| Crystal | Space group | System | Functional | Remark | Result |
|---|---|---|---|---|---|
| Zr3Pb2N2 | #166 | - | ML-r²SCAN | - | predicted electronic band gap 0.00 eV |
| K3CaIrO6 | #167 | (10-11) surface | ML-r²SCAN | - | surface energy γ 0.58 J/m2 |
| amorphous InGeSbSe (atomic ratio In:Ge:Sb:Se = 29:10:23:38) | - | - | ML-r2SCAN+rVV10 | a learned potential made the glass | Young's modulus E 34.7 GPa |
| Cu2WTe2Se2 | #42 | - | ML-r2SCAN and r2SCAN+rVV10 | - | ε(0) 9.0 |